ML estimates for possibly hypothetical materials.

## Ga3GeSc3Sn2 (space group #166)
ML-r²SCAN results
minimum unscreened plasma energy over polarizations: 3.7 eV

## ScPdIrRu (space group P4mm)
ML-r²SCAN results
minimum unscreened plasma energy over polarizations: 4.3 eV

## Fe3SiTe2 (space group P63/mmc)
ML-r2SCAN+rVV10 results
minimum unscreened plasma energy over polarizations: 1.5 eV

## Y2V6Co4SnGe2P3 (space group P2/m)
ML-r²SCAN results
minimum unscreened plasma energy over polarizations: 1.2 eV